These notes report only estimates from a machine-learned model of what the named methods would give, not calculations or measurements. Some random noise has been added.

Based on ML-estimated hybrid DFT (HSE06), the association energy for neutral defects (positive = bound) for the Pt-La pair (Pt_i–La_Al) in aluminum nitride is estimated at about 0.5 eV.
The complex binding energy (energy released on pairing) for neutral pair from neutral constituents obtained with ML-estimated hybrid DFT (HSE06) for the zirconium interstitial paired with a titanium substitutional on aluminum in rhombohedral AlLaO₃ is about 1.1 eV.
The value we adopt for the ML-estimated hybrid DFT (HSE06) binding energy (positive if they attract) (between neutral defects) of the F–S complex (F_i–S_O) in magnesia (#225) is 0.4 eV.
The predicted binding energy (positive if they attract) (between neutral defects) for a vacancy–Pd defect pair (V_Zr–Pd_Si) in zirconium(IV) silicate (ZrSiO₄) (#141), using ML-estimated hybrid DFT (HSE06), is 2.7 eV.
The predicted pair binding energy (energy cost of separating the pair) for neutral defects for Bi on the Ti site next to a Hf interstitial in antiferrodistortive TiSrO₃, using ML-estimated hybrid DFT (HSE06), is about 1.2 eV.
Q: What is the ML-estimated hybrid DFT (HSE06) association energy (energy released on pairing) for neutral defects for a pair made of Ge-site C and Ge-site Bi in rutile germanium oxide? A: 1.5 eV.
Turning to Zr_B–Auᵢ in c-BN, the ML-estimated hybrid DFT (HSE06) pair binding energy for neutral pair from neutral constituents (positive means attraction) amounts to 3.9 eV.
Checked the ML-estimated hybrid DFT (HSE06) E<sub>bind</sub> for neutral defects (> 0 is attractive) for the As–Pd complex (As<sub>O</sub>–Pd<sub>i</sub>) in quartz-type GeO<sub>2</sub> and got 3.96 eV.
Within ML-estimated hybrid DFT (HSE06), the E_bind (neutral pair from neutral constituents, positive = bound) for a vacancy of Sb next to F on Sb's site in zinc-blende GaSb (F-43m) comes to about 1.7 eV.
